# Neural-network predictions for materials that may not exist (not calculations)

formula  symmetry  system  functional  energy to exchange two nearby atoms [eV]
V2ReCo  P4_2/mmc, #131  Re–V exchange defect, charge: 0  ML-r2SCAN  0.64